Estimates from a network trained on simulations for known or invented materials.

With ML-r²SCAN, quasi-harmonic to first order, we obtain for the zirconium titanium indium silicide ZrTi2In5Si3 (I4mm) a r2SCAN-calculated average linear thermal expansivity at room temperature of 13.4 ppm/°C.
With ML-r2SCAN, we obtain for Ta2AlF (P63/mmc) an average linear thermal expansion coefficient at room temperature of 8.3 ppm/°C.
With ML-r2SCAN, we obtain for the lanthanum indium gallium nitride La3In2Ga3N8 (I4/mmm) an average linear thermal expansion coefficient at room temperature of 10.1 ppm/°C.
Calculations on RbCs2Pt9Bi4 (P4/mmm) with ML-r²SCAN+rVV10, quasi-harmonic to first order yield a r2SCAN-calculated average linear thermal expansivity at room temperature of 16.8 ppm/°C.